Learned estimates of DFT results for possibly hypothetical materials.

ML-r2SCAN+rVV10 predicts that orthorhombic Zr6Sc9Tl2N10 [Fmm2, orthorhombic] has a plasma frequency of 2.8 eV.
ML-HSE06 predicts that monoclinic Ag3BiZn2O6 [C2/m, monoclinic] has an estimated band gap of 1.0 eV.
ML-r2SCAN+rVV10 gives the (100) facet of triclinic Cs2TiSe2S [P-1, triclinic] an ionization potential of 4.2 eV.
ML-HSE06 gives the (1-10) facet of triclinic ScVO4·H2O [P-1, triclinic] (from the bulk band edges) an ionization potential of 8.5 eV.
ML-r2SCAN+rVV10 gives a-Hf0.65Zr0.35O0.918N0.721 (remark: a learned potential made the glass) a Young's modulus of 159 GPa.
ML-r²SCAN predicts that orthorhombic ThW2CuC [Cmcm, orthorhombic] has a bulk modulus of 197 GPa.
ML-r²SCAN predicts that rhombohedral GaCa2TaO6 [R3, rhombohedral] has a shear modulus of 69 GPa.
ML-r2SCAN+rVV10 with HSE06 band edges predicts that tetragonal MoO2(101) deposited on orthorhombic RuGa2(001) (remark: this method failed a lab check) has an electron barrier of 0.7 eV.
ML-r²SCAN predicts that a-(Ga2O3)0.398(SnO2)0.438(In2O3)0.164 (remark: a learned potential made the glass) has a static dielectric constant of 14.
ML-HSE06 predicts that Mo on La's site in La3LuMo2O9 [C2/m] (remark: further charges may be stable) has a transition level above valence band (0/-1) of 2.3 eV.
ML-r²SCAN gives the (113) facet of tetragonal Ru7Sn [P4/mmm, tetragonal] a surface energy of 2.1 J/m².
ML-r²SCAN predicts that tetragonal Ca2Pd4IrSb3 [P-4m2, tetragonal] has a formation energy of -0.6 eV per atom.